K3RbBa16Sb12O48 (P-1)
functional: ML-r2SCAN
ν: 0.300